Machine-learning estimates, not calculations

crystal, symmetry, case, method, remark, result
HfZrO4, Pc, "interstitial F next to interstitial O, an ordered alloy", estimated HSE06, -, E_bind for neutral pair from neutral constituents (> 0 is attractive) 0.46 eV
diamond cubic silicon, Fd-3m, complex formed by substitutional B and substitutional Pd, surrogate HSE06, -, E_bind for neutral pair from neutral constituents (> 0 is attractive) 0.8 eV
cassiterite (tin dioxide), -, complex formed by a Li-on-Sn substitution and the F interstitial, ML-HSE06, -, E_bind for (Li_Sn–F_i)^{×} from Li_Sn^{×} + F_i^{×} (> 0 is attractive) 1.7 eV
alpha-gallium nitride, -, complex formed by a Ca-on-Ga substitution and a Cu-on-Ga substitution, estimated HSE06, shallow levels aren't counted, (1+/0) thermodynamic transition level above the valence band edge 0.12 eV